Estimates for ideal, clean interfaces

B32 LiGa(110) on rhombohedral RbLaSe₂(10-14) was studied in ML-estimated r²SCAN+rVV10 (remark: this method failed a lab check: work of separation), where its work of separation equals 0.58 J/m².

Within ML-estimated r²SCAN+rVV10, P6/mmm LaCu2(10-11) on Pm-3m CoGa(110) is found to have a work of separation of 2.66 J/m².

Within ML-estimated r²SCAN+rVV10, cubic YPt₃(100) on rutile-type RuO₂(110) is found to have a work of separation of 2.95 J/m².

Within ML-estimated r²SCAN+rVV10, cubic HfW₂(110) on orthorhombic YAlO₃(100) (remark: this method failed a lab check: work of separation) is found to have a work of separation of 2.51 J/m².

Within ML-estimated r²SCAN+rVV10, body-centered cubic Mo(110) on cubic Rb₂Te(110) (remark: this method failed a lab check: work of separation) is found to have a work of separation of 0.96 J/m².

Within ML-estimated r²SCAN+rVV10, cubic AuZn(110) on orthorhombic RuB₂(100) is found to have a work of separation of 2.72 J/m².

I4/mcm Mo5Si3(110) on Fm-3m SrCl2(111) was studied in ML-estimated r²SCAN+rVV10 (remark: this method failed a lab check: work of separation), where its work of separation equals 0.72 J/m².

rhombohedral Sb(01-15) on 3C-Ag(100) was studied in ML-estimated r²SCAN+rVV10, where its work of separation equals 1.12 J/m².

tetragonal Zr₂Si(101) on hexagonal Ru(10-10) was studied in ML-estimated r²SCAN+rVV10, where its work of separation equals 5.16 J/m².

Cu₃Au(111) bonded to B-terminated MgB₂(10−14) (aluminium diboride structure) was studied in ML-estimated r²SCAN+rVV10 (remark: this method has passed no lab check, and failed one on pairs that react), where its work of separation equals 2.46 J/m².

B32 LiGa(100) on cubic NaF(100) was studied in ML-estimated r²SCAN+rVV10 (remark: this method failed a lab check: work of separation), where its work of separation equals 0.61 J/m².

Within ML-estimated r²SCAN+rVV10, Ni(001) bonded to IrO₂(100) (rutile structure) (remark: this method has passed no lab check, and failed one on pairs that react) is found to have a work of separation of 3.46 J/m².